# A fitted model's guesses for materials that may not exist (not simulated directly)

* monoclinic MoLa2O6 in C2/c, #15: ML-r²SCANh clamped-ion dielectric permittivity ε(∞) 4.19